Note: every value here is a machine-learned estimate of the named method's result; none was calculated or measured. Some random noise has been added.

For a system consisting of the Cr_C substitutional defect as a nearest neighbour of Li on a host lattice site in C, the surrogate HSE06 association energy (energy released on pairing, with all species neutral) is 4.9 eV.
What does surrogate r2SCAN give for the best-site segregation energy (interface minus semiconductor interior) of Al substituting for Ge at the plane of contact between NiSi2 and Ge(111) (remark: an idealized interface)? -0.8 eV.
With exchange and correlation described by surrogate r2SCAN, the relaxed adhesion energy (work per area to split the interface, minimized over which surface keeps the impurity) for the Al(001)/B-ended AlB2(0001) (aluminium diboride structure) stack with H at an areal density of 9.7 nm^-2 between the layers (remark: not checked against measurements) is 0.99 J/m2.
With surrogate r2SCAN, the bulk-to-interface segregation energy for an interface between CoAl and Si(001) containing an interstitial W atom (remark: an idealized interface) is -2.7 eV.
For NiAl(110) on WB(112) (α-MoB structure) with an amount of Si equivalent to 2/3 ML trapped beneath the film (remark: this method has passed no lab check, and failed one on pairs that react), the surrogate r2SCAN+rVV10 work of separation is 2.3 J/m2.
For the binding energy (energy released when two neutral defects form a neutral pair) for the Li_Mo substitutional defect immediately neighbouring an extra Zr atom on the monolayer in monolayer MoSe2, the surrogate HSE06 value is 5.57 eV.
The energy of segregation (dopant at the optimal interface site minus dopant in the semiconductor) that surrogate r2SCAN assigns to interstitial N where RuO2 meets Si(001) (remark: an idealized interface) is -3.4 eV.
If surrogate HSE06 is used for the nearest-neighbour configuration of an extra Al atom on the monolayer and an added vanadium atom on top of the layer in monolayer MoTe2 (remark: all defects neutral), the resulting pair binding energy is 2.6 eV.
The surrogate r2SCAN data give the segregation energy per dopant atom for an interstitial Cl atom located at the Si(110)/Hf2Au boundary (remark: an idealized interface) as about -4.0 eV.
With surrogate HSE06, the pairing energy (isolated neutral defects minus neutral pair, positive if bound) for litharge-type SnO containing Bi at a site normally held by O and Ti at an interstitial site as nearest neighbours is 0.1 eV.
[surrogate r2SCAN] The relaxed film-substrate work of separation for the Rh(111)/WO3(010) (monoclinic tungsten trioxide structure) interface after the addition of H impurities at 1.8e14 cm⁻² (remark: not checked against measurements) is 0.4 J/m2.
Going by surrogate r2SCAN, the interface segregation energy for one Be atom in place of a host Si atom at the NbAu2 (relaxed from COD 1510446)/Si(001) interface (remark: an idealized interface) should be -1.66 eV.
Next is Bi substituting for Si at the plane of contact between Ca and Si(001) (remark: an idealized interface), where surrogate r2SCAN puts the interfacial segregation energy (energy at the preferred interface site, taking the semiconductor interior as zero) at -2.72 eV.
The surrogate r2SCAN+rVV10 prediction for the relaxed work of adhesion of an interface holding Si at 3.0 atoms per nm² between Ir(111) and ZrO2(111) (baddeleyite structure) (remark: this method failed a lab check: a work of adhesion's change between two substrates) is about 1.2 J/m².
